triclinic C8H9NO2S [#2] was studied in ML-r2SCAN+rVV10 and HSE06, where its refractive index equals 1.69.